Provenance: each value below was estimated by a machine-learned model emulating the named method, and none was calculated or measured. Some random noise has been added.

Modelling one Fe atom in place of a host Al atom as a nearest neighbour of Ge substituting for Al in θ-Al2O3 with ML-estimated HSE06, one finds that the binding energy (neutral pair relative to its separate neutral parts, positive if bound) is 1.20 eV.
For the binding energy (neutral pair relative to its separate neutral parts, positive if bound) for one H atom in place of a host O atom and Na at an interstitial site on neighbouring sites in fluorite CeO2, the ML-estimated HSE06 value is 2.1 eV.
For SnO2 (P42/mnm) with an extra F atom between lattice sites sitting right next to the Pt_i defect, the ML-estimated HSE06 binding energy (separated minus paired, all defects neutral) is 3.1 eV.
For a vacant Zr site with the Sr_Zr substitutional defect as its nearest neighbour in Hf0.5Zr0.5O2 in hafnia's polar orthorhombic form, with Hf and Zr in alternate (001) planes, the binding energy (neutral pair relative to its separate neutral parts, positive if bound) expected from ML-estimated HSE06 is -0.5 eV.
At the ML-estimated HSE06 level, the neutral-pair binding energy (positive when the pair is more stable than its separate neutral parts) for the 1NN complex of the Ta adatom with one Pd atom adsorbed on the sheet in monolayer MoSe2 is about 2.2 eV.
We consider Te substituting for O as a nearest neighbour of C occupying one O site in rock-salt MgO, for which the ML-estimated HSE06 binding energy (energy released when two neutral defects form a neutral pair) is 1.2 eV.
We consider a complex of an extra Cl atom between lattice sites and vanadium at a site normally held by W at nearest-neighbour separation in bulk 2H-WS2, for which the ML-estimated HSE06 binding energy (drop in energy from two distant neutral defects to one neutral pair) is 0.2 eV.
According to ML-estimated HSE06, the pair dissociation energy (energy needed to split the neutral pair into isolated neutral defects) for substitutional Y on the Sn site and a single O interstitial side by side in rutile SnO2 equals 0.6 eV.
Turning to substitutional N on the As site and C occupying one As site on neighbouring sites in zinc-blende GaAs, the ML-estimated HSE06 binding energy (separated minus paired, all defects neutral) amounts to -0.2 eV.
The ML-estimated HSE06 functional places the pair binding energy (neutral charge states, negative if unbound) for the nearest-neighbour configuration of a single Mg atom replacing Sn and Te occupying one O site in litharge-type SnO at -0.3 eV.
System: a defect pair in hafnon, HfSiO4 with a single Na interstitial next to an interstitial Nb atom; functional: ML-estimated HSE06; neutral binding energy (referenced to the two isolated neutral defects, positive if pairing is favoured): 0.4 eV.
Using ML-estimated HSE06, we find that the neutral binding energy (referenced to the two isolated neutral defects, positive if pairing is favoured) for the nearest-neighbour pair of the Br_O substitutional defect and vanadium substituting for La in rhombohedral LaAlO3 is 1.9 eV.
In the case of a single Hf interstitial and a single Fe atom replacing Hf in adjacent positions in the Hf0.5Zr0.5O2 in hafnia's polar orthorhombic form, with Hf and Zr in alternate (001) planes lattice, the pair binding energy (neutral charge states, negative if unbound) from ML-estimated HSE06 is about 8.2 eV.
The pair dissociation energy (energy needed to split the neutral pair into isolated neutral defects) that ML-estimated HSE06 assigns to a pair of adjacent defects in fluorite CeO2 comprising substitutional Te on the O site and substitutional Sb on the O site is about 0.6 eV.
At the ML-estimated HSE06 level, the binding energy (drop in energy from two distant neutral defects to one neutral pair) for the Si_P substitutional defect in the first coordination shell of the Si_Ga substitutional defect in GaP is about 2.4 eV.
If you need the pair dissociation energy (energy needed to split the neutral pair into isolated neutral defects) for a single Al interstitial and an extra Co atom between lattice sites side by side in In2O3, ML-estimated HSE06 gives -0.46 eV.
For the neutral-state binding energy of monoclinic ZrO2 with Bi on the O sublattice sitting right next to a single Y atom replacing Zr, ML-estimated HSE06 yields about 1.59 eV.
